Crystal & Space group & Case & Functional & Work function Φ [eV] \\
\hline
BaAu2As2 & I4/mmm & (101)-oriented surface & ML-DFT (r2SCAN) & 4.19 \\
LaTaSi & Pnma & (210)-oriented surface & ML-DFT (PBEsol) & 3.39 \\